All values below are estimates from a machine-learned model of what the named method would give, not calculations or measurements. Some random noise has been added.

With estimated HSE06, the pair dissociation energy (energy needed to split the neutral pair into isolated neutral defects) for SiGe (F-43m) containing an interstitial S atom and one Ga atom in place of a host Ge atom as nearest neighbours is 0.6 eV.
Estimated r2SCAN predicts the interface segregation energy for the Zn_i defect at the plane of contact between TiCu2Al and Ge(111) (remark: an idealized interface) to be -2.27 eV.
We consider Cu(111) bonded to LiF(110) (rock salt structure) with 0.45 ML of S in between (remark: not checked against measurements), for which the estimated r2SCAN relaxed interfacial work of separation is 0.1 J/m2.
For a monovacancy with one C and one Zn substituted in its first shell in Si (remark: all defects neutral), estimated HSE06 gives the overall binding energy as about 2.30 eV.
